{"formula": "K0.5Na0.5TaO3–SrZrO3 heterointerface on SrTiO3(001)", "xc": "an ML model of a dielectric-dependent hybrid + spin-orbit coupling", "remark": "this method failed a lab check", "Ec(SrZrO3) - Ec(K0.5Na0.5TaO3) [eV]": 1.76}
{"formula": "β-Al1.5Ga0.5O3–β-Al1.25In0.25Ga0.5O3 heterointerface on β-Al0.75Ga1.25O3(010)", "xc": "an ML model of a dielectric-dependent hybrid + spin-orbit coupling", "remark": "this method failed a lab check", "Ec(β-Al1.25In0.25Ga0.5O3) - Ec(β-Al1.5Ga0.5O3) [eV]": -0.82}